Crystal, Theory, Remark, Predicted Tauc gap [eV]
amorphous 81.7SiO2–16Lu2O3–2.4Al2O3 (mol%), ML-r2SCAN with HSE06's shift, a learned potential made the glass; this method failed a lab check, 6.4